Properties predicted by machine learning for known or invented materials (not simulated directly)

We ran ML-r²SCAN+rVV10 on tetragonal SnNiSr (I41md) and found that its unscreened plasma energy of free electrons is 2.80 eV.

When triclinic Au2MgPS4 (P1) is calculated with ML-HSE06, the predicted band gap with spin-orbit coupling is 1.84 eV.

We ran ML-r2SCAN on triclinic ZnKBAs2O8 (P-1) and found that its highest longitudinal phonon frequency at gamma is 1119 cm-1.

When Zr at the Y position in monoclinic Li6HoY3O9 (P21/c) (in the growth that favours it most) is calculated with ML-r²SCAN with HSE06 band edges (remark: further charges may be stable), the formation energy with Fermi level at valence band top (charge +1) is -3.91 eV.